The following values are all machine-learning estimates of the named functional's results, rather than calculations or measurements. Some random noise has been added.

In ML-predicted DFT-HSE06, the binding energy (positive if they attract) (between neutral defects) associated with a Li substitutional next to a Cu interstitial in diamond cubic Si (Fd-3m, No. 227) is 3.3 eV.
Checked the ML-predicted DFT-r2SCAN bulk-to-interface segregation energy for Sn at a site normally held by Ge at an interface site in the NiSi/Ge (110) stack (remark: an idealized interface) and got -0.4 eV.
For a system consisting of the Au (111)/TaSi2 (10-11) stack with Cl impurities at 5.4e14 cm⁻² between the layers (remark: this method has passed no lab check, and failed one on pairs that react), the ML-predicted r2SCAN+rVV10 work of separation (relaxed, with the impurity staying on whichever surface gives the lower energy) is 0.41 J m⁻².
In the ML-predicted DFT-HSE06 description of the complex formed by an Au dopant on a Si site and interstitial vanadium in zinc-blende SiGe (F-43m, no. 216, atomically ordered alloy), the Eb for neutral defects (energy cost of separating the pair) is about 1.80 eV.
Turning to Tl (0001) bonded to β-gallia-structured Ga2O3 (100) with B at 5.7 atoms per nm² in between (remark: not checked against measurements), the ML-predicted DFT-r2SCAN film-substrate work of separation (including relaxation, with the impurity remaining on the surface where it is more stable) amounts to 0.28 J m⁻².
ML-predicted DFT-r2SCAN predicts the dopant segregation energy (best interface site relative to the semiconductor interior, negative if the interface is preferred) for Sb substituting for Si at the Si (100) face beneath a layer of Ir (remark: an idealized interface) to be -1.3 eV.
The binding energy Eb for neutral pair from neutral constituents (positive = bound) for a complex of a Pt-on-Ge substitution and a Sr-on-Si substitution (PtGe–SrSi) in zinc-blende Si0.5Ge0.5 (ordered mixed crystal), according to ML-predicted DFT-HSE06, is 1.63 eV.
[ML-predicted DFT-r2SCAN] The relaxed interfacial work of separation for the TiN (001)/C49-structured TiSi2 (111) interface after the addition of O at an areal density of 8.7 nm^-2 (remark: not checked against measurements) is 0.2 J m⁻².
ML-predicted r2SCAN+rVV10 interfacial work of separation (both surfaces relaxed, impurity retained by the one that binds it more strongly) for a layer of Au (001) on a substrate of NaCl (001) with Mg impurities at 7.7e14 cm⁻² sandwiched between them (remark: this method failed a lab check: a work of adhesion's change between two substrates): 0.9 J m⁻².
According to ML-predicted DFT-HSE06, the association energy for neutral defects (energy cost of separating the pair) for the Ag_{i}–Zn_{i} complex in zinc-blende gallium antimonide equals about 0.99 eV.
For a film of Al (111) on ε-TaN-structured TaN (11-20) with 1/4 ML of H at the interface (remark: not checked against measurements), the interfacial work of separation at the ML-predicted DFT-r2SCAN level of theory is 1.2 J m⁻².
Checked the ML-predicted DFT-r2SCAN interface segregation energy (referenced to the dopant inside the semiconductor, negative if the best interface site attracts it) for an interstitial Li atom located at the Si (110)/NbPt2 (relaxed from COD 1523673) boundary (remark: an idealized interface) and got -0.6 eV.
For Sb (0001) on CoSi2 (110) with C at a dose of 1.3e15 cm^-2 where the two meet (remark: not checked against measurements), the relaxed separation energy per unit area at the ML-predicted DFT-r2SCAN level of theory is 0.1 J m⁻².
For a defect pair of a palladium substitutional on silicon and the platinum interstitial in 4H-carborundum, the E$_{bind}$ (positive if bound) for neutral defects expected from ML-predicted DFT-HSE06 is 4.2 eV.
Result for a single Pt adatom trapped at a vacancy left by a missing Se atom in 1L WSe2, ML-predicted DFT-HSE06 level, pair dissociation energy (energy needed to split the neutral pair into isolated neutral defects): 3.3 eV.
Turning to Bi (0001) on Ti-terminated TiB2 (0001) with 13.4 atoms of S per square nanometre between them (remark: not checked against measurements), the ML-predicted DFT-r2SCAN relaxed separation work (lower of the values for leaving the impurity on the film or on the substrate) amounts to 0.38 J m⁻².
Modelling Cu3Au (111)/IrO2 (110) with 2.5 atoms of F per square nanometre between film and substrate (remark: not checked against measurements) with ML-predicted DFT-r2SCAN, one finds that the work of adhesion (energy per area to part the interface into relaxed surfaces, leaving the impurity where the energy is lower) is 1.27 J m⁻².
Within ML-predicted DFT-r2SCAN, the interface segregation energy for N at an interstitial site at the junction of BaGe and Si (111) (remark: an idealized interface) comes to about -1.7 eV.
